Approximate values from a learned model for materials that may not exist (not calculations):

ML-r²SCAN+rVV10 predicts that Al5CuTe8 (space group C2, no. 5) has a mean κ_lat at 300 K with no phonon–isotope scattering (r2SCAN phonon BTE) of 6 W/(m K).
ML-r2SCAN gives Li7GaNb2O10 (space group P-1) (at 300 K) a lattice contribution to thermal conductivity in the isotopically pure limit of 2.8 W/(m K).
ML-r2SCAN predicts that CsS2Sc (space group R-3m, no. 166) (calculated at 300 K) has a lattice contribution to thermal conductivity in the isotopically pure limit of 4 W/(m K).
ML-r²SCAN+rVV10 gives K2PuBr6 (space group P21/c) (at 300 K) a lattice contribution to thermal conductivity in the isotopically pure limit of 0.4 W/(m K).
ML-r²SCAN+U predicts that CaO6Sb2 (space group P42/mnm, no. 136) (calculated at 300 K) has a lattice contribution to thermal conductivity in the isotopically pure limit of 18 W/(m K).
ML-r2SCAN gives Cl2O7Ta2Y2 (space group C2/m, no. 12) (calculated at 300 K) a lattice contribution to thermal conductivity in the isotopically pure limit of 7 W/(m K).
ML-r2SCAN predicts that Ca2Hf3S8 (space group Pbam, no. 55) (calculated at 300 K) has a lattice contribution to thermal conductivity in the isotopically pure limit of 2.8 W/(m K).
ML-r2SCAN gives Sc3Al4InO12 (space group P-1) a mean κ_lat at 300 K with no phonon–isotope scattering (r2SCAN phonon BTE) of 9 W/(m K).
ML-r²SCAN+rVV10 gives Ca2CuUS5 (space group Cmc21) (temperature: 300) a mean κ_lat at 300 K with no phonon–isotope scattering (r2SCAN phonon BTE) of 1.6 W/(m K).
ML-r²SCAN+U gives BaInO6SrW (space group P1, no. 1) (calculated at 300 K) a lattice contribution to thermal conductivity in the isotopically pure limit of 2.8 W/(m K).
ML-r2SCAN predicts that In4Li4PtZn3Zr4 (space group F-43m, no. 216) (temperature: 300) has a mean κ_lat at 300 K with no phonon–isotope scattering (r2SCAN phonon BTE) of 5 W/(m K).
ML-r2SCAN predicts that ordered BaSe0.25S0.75 (space group I41/amd, no. 141) has a mean κ_lat at 300 K with no phonon–isotope scattering (r2SCAN phonon BTE) of 5 W/(m K).